Estimates, from a fitted model

Columns: ML-estimated elastic modulus [gigapascals]; ML-estimated modulus of compression [GPa]; ML-estimated energy of formation [eV atom⁻¹]
KPt: 36.3 32.9 -0.14
Ti0.28W0.72C: 524 368 -0.39
orthorhombic Rb3As5O14 (No. 32): 87 59 -1.68
hexagonal Cr3SbC2 (No. 194): 215 170 -0.06
Ho2Si2S7: 67 53 -1.53
Dy3Nb0.2Ta0.8O7: 205 148 -3.69
P4N5.95I0.05O: 167 126 -0.65
Zr0.9Y0.1O1.971: 211 182 -3.78
Co2Ga0.71Sn0.29C: 226 194 -0.08
RuSn: 177 143 -0.19
Ta0.33Fe0.2112Pd0.0088Al0.45: 268 188 -0.37
CaDy2Al2O7: 266 185 -3.68
Mn3O2: 146 114 -1.47
Ti3Si0.2Ge0.8C2: 318 182 -0.90
PN: 138 59 -0.02
TiZn: 134 107 -0.23
Hf0.17Nb0.83B2: 537 283 -0.78
Er2Tb2Lu2Ge6S21 (C2/m): 65 55 -1.29
Pt6N: 163 269 0.17
SrPdBN: 141 106 -0.96
Mg0.75Co0.25Rh3C0.965: 190 220 -0.19
Ta0.52Fe0.48: 260 244 -0.14
Cu2Ga0.04Ge0.96Se3: 56 48.6 -0.30
Ta0.74Mn2.26: 239 165 -0.12